Crystal & Symmetry & System & Functional & Remark & Result \\
\hline
fcc Cu & - & Si in dilute solid solution & ML-r2SCAN & - & heat of solution ΔH$_{sol}$ from the pure element -0.22 eV \\
Ba9Y9Zr6Co2Pd4Rh6 & P-1 & - & ML-r2SCAN & - & shear modulus 15.2 GPa \\
a-SiO$_2$/a-HfO$_2$ (oxide layer: 50% Ce + 50% Mo) & - & - & ML-r2SCAN & a learned potential made the glass; this method failed a lab check; the HfO2 is largely crystalline & threshold-voltage change (ΔV$_{TH}$) -0.477 V \\
double-layer LuAgGa$_2$Se$_6$ & - & - & ML-r²SCAN+rVV10 & this method failed a lab check & energy per unit area required to separate the layers 0.309 J m-2 \\
cubic Be$_3$As$_2$ & Ia$\bar{3}$ & - & ML-r²SCAN+rVV10 & - & effective mass of holes 0.34 m_0 \\
(110)-oriented monoclinic Ac$_4$Cd$_3$Se$_8$S surface & Cc & - & ML-RPBE & - & ΔE_H (RPBE) 0.84 eV \\
rhombohedral NaSrTiTaO$_6$ & R3m & - & ML-r2SCAN & - & electronic contribution to the dielectric constant from r2SCAN 5.05 \\
Tm2MnFe3 & P63/mmc & - & ML-PBEsol & - & formation energy per atom -0.03 eV/atom \\